Machine-learning estimates, not calculations

compound; theory; remark; work of separation [J/m²]
Ti2AlC (0001) [P63/mmc] on BaSi2O5 (100) [Pnma]; estimated r2SCAN+rVV10; this method failed a lab check: work of separation; 0.44
As2O5 (110) [P212121] on BAs (110) [F-43m]; estimated r2SCAN+rVV10; -; 0.99